Learned estimates of DFT results for real and hypothetical materials.

[ML-r2SCAN] melt-quenched amorphous 61.5GeO2-28.6SiO2-6Ta2O5-3.8Bi2O3 (mol%) (remark: a learned potential made the glass): zero-frequency dielectric constant = 6.69
[ML-r2SCAN+rVV10 with HSE06 band edges] ZnTiO3(0001) [R-3]/BeO(10-10) [P63mc] junction: valence band lineup (ZnTiO3 measured from BeO) = 0.60 eV
[ML-r2SCAN] Cu5RhHf6 [Immm, no. 71]: estimated energy band gap = 0.00 eV
[ML-r2SCAN+rVV10 with HSE06 band edges] CuZn(110) on SiO2(110) (rutile structure): n-SBH = 3.31 eV